At the ML-HSE06 hybrid DFT level, Ca3Cr3AsP2O15 [No. 2] shows an estimated VBM–CBM gap of 3.19 eV.
According to ML-HSE06 hybrid DFT, ZrScAsH2Au2Se [No. 164] has an estimated VBM–CBM gap of 0.07 eV.